# Surrogate-model predictions for real and hypothetical materials (not first-principles results)

ML-r²SCAN run on UGeO4 (001) (space group I4_1/amd) finished: adsorption energy E_ads of F at the r2SCAN level = -0.9 eV